Crystal; Functional; Remark; φBn [eV]
In(110) contact to CuInSe2(101); ML-r²SCAN+rVV10 with HSE06 band edges; this method failed a lab check; 0.00
DyH2(111) contact to Gd2O3(110); ML-r²SCAN+rVV10 with HSE06 band edges; "this method failed a lab check; 4f levels left out"; 1.10